Approximate values from a learned model (not calculations):

Nb2FeOsSb2 in R3m, No. 160 was studied in ML-HSE06, where its estimated electronic band gap equals 1.16 eV.

Within ML-HSE06, PdZr3Sn in C2/m, No. 12 is found to have an estimated electronic band gap of 0.00 eV.